Properties predicted by machine learning for possibly hypothetical materials (not first-principles results).

We ran ML-DFT-r2SCAN on SrCa2Y6O12 (strontium calcium yttrium oxide) (space group No. 174) and found that its conduction-band effective mass is 0.84 m_0.
When SrRu2O4 (strontium ruthenium oxide) (space group No. 2) is calculated with ML-DFT-r2SCAN, the bulk modulus B_0 is 128 GPa.
We ran ML-r²SCAN+rVV10 on C16H16I2O14Zn2 (space group No. 5) and found that its predicted band gap is 3.17 eV.
We ran ML-r²SCAN+rVV10 with HSE06 band edges on an InGaAs2(001) [P-4m2] [zincblende (100)]/KCuO2(010) [Cmcm] junction and found that its valence band step from the substrate to the film is 2.71 eV.
When amorphous 49.5ZrO2-43HfO2-7.5Al2O3 (mol%) is calculated with ML-r²SCAN+rVV10 (remark: a learned potential made the glass), the formation energy per atom is -3.64 eV atom⁻¹.
When amorphous Si0.46Al0.23Hf0.19Y0.12O0.73N0.73 is calculated with ML-r²SCAN+rVV10 (remark: a learned potential made the glass), the formation energy per atom is -2.27 eV atom⁻¹.
We ran ML-DFT-HSE06 on NaLu(SeO4)2 (space group No. 12) and found that its predicted band gap is 5.68 eV.
When Ba2NaCa2AlCo8Ge7 (space group No. 107) is calculated with ML-r²SCAN+rVV10, the shear modulus G is 33.5 GPa.
We ran ML-DFT-r2SCAN on the (100) surface of Ba2HgSbO6 (space group Fm-3m) and found that its energy of sulfur adsorption with the regularized-restored SCAN (r²SCAN) functional is -0.26 eV.
We ran ML-r²SCAN+rVV10 with HSE06 band edges on Fm-3m Au(111) on Pm-3m SrTiO3(100) (remark: this method failed a lab check) and found that its n-type barrier height is 0.67 eV.
We ran ML-r²SCAN+rVV10 on the Zr-terminated SrZrO3(010)/Fe(110) interface (remark: this method failed a lab check) and found that its work of separation (WoS) is 1.66 J/m².
When Rh(001) on Y2SiO5(−111) (X2 oxyorthosilicate structure) is calculated with ML-r²SCAN+rVV10 with HSE06 band edges, the n-type barrier height is 3.35 eV.
We ran ML-DFT-HSE06 on Sr8SnGe4Te3Se20 (space group No. 38) and found that its predicted band gap is 1.64 eV.
When K2LiVO4 (space group Fddd) is calculated with ML-r²SCAN+rVV10 (remark: without LO-TO splitting), the highest optical phonon frequency at Γ is 910 cm⁻¹.
We ran ML-r²SCAN+rVV10 on KAl3SnP4 (potassium aluminum tin phosphide) (space group No. 156) and found that its average lattice thermal conductivity κ_L at 300 K without isotope scattering (Boltzmann transport equation, r2SCAN) is 11.3 W/(m K).
We ran ML-DFT-r2SCAN on Li6Ce3Mn2CdSe12 (space group No. 2) and found that its conduction-band effective mass is 32 m_0.
When magnesium cyanamide (space group No. 166) is calculated with ML-r²SCANh, the ε_s is 7.3.
We ran ML-HSE06, on the structure from r²SCAN+U on Ni2Mn3O8 (nickel manganese oxide) (space group No. 12) and found that its optical dielectric constant is 6.00.
We ran ML-DFT-r2SCAN on a (22-1)-oriented surface of LiSnTe2 (lithium tin telluride) (space group No. 15) and found that its surface energy σ is 0.25 J/m².
We ran ML-DFT-r2SCAN on the (10-10) palladium monogermanide surface (space group No. 194) and found that its vacuum work function is 4.58 eV.
When amorphous Hf58Ba21La11Si10 oxynitride with 38% N is calculated with ML-r²SCAN+rVV10 (remark: a learned potential made the glass), the mass per unit volume is 7.56 g/cm^3.
When Sr4GeN4 (space group P31m) is calculated with ML-r²SCAN+rVV10, the average lattice thermal conductivity κ_L at 300 K without isotope scattering (Boltzmann transport equation, r2SCAN) is 3.17 W/(m K).
When the (001) Si3SnGe3PtSe4S12 surface (space group No. 1) is calculated with ML-r²SCAN+rVV10, the ionization potential (IP) is 5.99 eV.
When amorphous 64.9Al2O3-24.6TiO2-10.5La2O3 (mol%) is calculated with ML-r²SCAN+rVV10 (remark: a learned potential made the glass), the Young's modulus of elasticity is 134 GPa.
We ran ML-DFT-r2SCAN on the (101) YGeO3 surface (space group No. 62) (from the bulk band edges) and found that its ionization potential (IP) is 5.24 eV.
When LiBSe2O8 (space group No. 81) is calculated with ML-DFT-r2SCAN, the optical dielectric constant is 2.62.
We ran an ML model of a learned potential on amorphous Al62Mg25As13 oxide and found that its density (d) is 3.06 g/cm^3.
We ran ML-r²SCAN+rVV10 on amorphous AlBGeON (26.1 at.% Al, 11 at.% B, 3.7 at.% Ge, 51.5 at.% O and 7.7 at.% N) (remark: a learned potential made the glass) and found that its formation energy per atom is -2.63 eV atom⁻¹.
We ran ML-r²SCAN+rVV10 on Tl3SbTe6 (space group No. 11) and found that its shear modulus G is 9.0 GPa.
When an amorphous SiO2–HfO2 dielectric stack incorporating an interlayer of indium oxide is calculated with ML-DFT-r2SCAN (remark: a learned potential made the glass; this method failed a lab check; the HfO2 is largely crystalline), the threshold voltage shift ΔV_th is -0.168 V.
When Ag at infinite dilution in nickel is calculated with ML-DFT-r2SCAN, the enthalpy of solution from the pure element is 1.27 eV.
When H in Cu at 500 K is calculated with ML-DFT-r2SCAN, the free energy of grain boundary segregation is -0.22 eV.